Machine-learning estimates, not calculations

Calculations on vacancy-assisted diffusion of substitutional nickel on yttrium sites in bixbyite yttrium oxide (net charge -4) with ML-predicted DFT (r2SCAN) yield a migration barrier of 2.18 eV.
Calculations on Sr migration by the interstitial mechanism in Y3Al5O12 (space group Ia-3d) (garnet, charge +2) with ML-estimated hybrid DFT (HSE06) yield a migration barrier of 1.03 eV.
With estimated hybrid DFT (HSE06), we obtain for the Na_i–Sn_Hf complex in monoclinic hafnium oxide a complex binding energy for Sn_Hf⁻² + Na_i⁺¹ -> (Sn_Hf–Na_i)⁻¹ (energy cost of separating the pair) of 0.75 eV.
Calculations on the Si_W–C_Se complex in 2H-tungsten diselenide with ML-estimated hybrid DFT (HSE06) (remark: shallow levels aren't counted) yield an ε(0/-1) − Ev of 0.3 eV.
Calculations on the Mg_C–Li_C complex in cubic diamond (carbon) with ML-hybrid DFT (HSE06) (remark: shallow levels aren't counted) yield an ε(0/-1) − Ev of 2.22 eV.
Calculations on the Ti_Al–P_Al complex in alpha-alumina (space group R-3c, #167) with ML-hybrid DFT (HSE06) yield a complex binding energy for P_Al⁻² + Ti_Al⁻¹ -> (P_Al–Ti_Al)⁻³ (energy cost of separating the pair) of 0.41 eV.
With ML-hybrid DFT (HSE06), we obtain for the N_O–C_O complex in periclase (magnesium oxide) (remark: shallow levels aren't counted) an ε(0/-1) − Ev of 3.48 eV.
With estimated hybrid DFT (HSE06), we obtain for the S_C–As_C complex in 4H-silicon carbide (remark: shallow levels aren't counted) an ε(+2/+1) − Ev of 2.32 eV.
With ML-hybrid DFT (HSE06), we obtain for the Y_Ga–Fe_Ga complex in hexagonal gallium nitride (remark: shallow levels aren't counted) an ε(0/-1) − Ev of 2.7 eV.
Calculations on the Ta_Zn–Mg_Zn complex in zincite (zinc oxide) with ML-hybrid DFT (HSE06) yield a complex binding energy for neutral pair from neutral constituents (energy cost of separating the pair) of 0.01 eV.
With surrogate hybrid DFT (HSE06), we obtain for the Y_B–W_B complex in c-boron nitride a complex binding energy for neutral pair from neutral constituents (energy cost of separating the pair) of 0.67 eV.
With ML-estimated hybrid DFT (HSE06), we obtain for the Ta_Al–Na_Al complex in wurtzite aluminum nitride (space group P63mc, #186) a complex binding energy for Na_Al⁻¹ + Ta_Al⁺² -> (Na_Al–Ta_Al)⁺¹ (energy cost of separating the pair) of 1.44 eV.